Q: What does ML-r2SCAN with hybrid band edges give for a-Zr0.7Ti0.3O1.71N0.19 on a 4H-SiC substrate (remark: a learned potential made the glass; this method failed a lab check)?
A: The conduction band offset (barrier for electrons) is -0.27 eV.